{"formula": "intermetallic La6MgCu2", "sg": "Immm, no. 71", "xc": "ML-r²SCAN", "modulus of hydrostatic compression [GPa]": 33}